| crystal | symmetry | method | reflectance below the gap |
|---|---|---|---|
| orthorhombic O15SrV10 | Cmce | ML-HSE06 hybrid DFT | 0.203 |